Task: estimate the ML-r2SCAN + spin-orbit coupling result for NpCs3Te8 in Cc.
Answer: valence-band spin-splitting strength αv 0.1723 eV Å

Q: What does ML-r2SCAN shifted to the HSE06 gap give for Rb2Li2RhO4 in C2/m?
A: The threshold energy for direct absorption of 10 per micrometer is 1.74 eV.